A fitted model's guesses for real and hypothetical materials.

BaPdP2O7 in #62 by ML-HSE06 => electronic permittivity 2.90
CaPdIrO6 in #163 by ML-HSE06 => electronic permittivity 7.04
Ca2ZnMoO6 in P21/c by ML-r2SCAN => electronic permittivity by r2SCAN 5.06
Ca3TeO6 in #148 by ML-HSE06 => electronic permittivity 3.10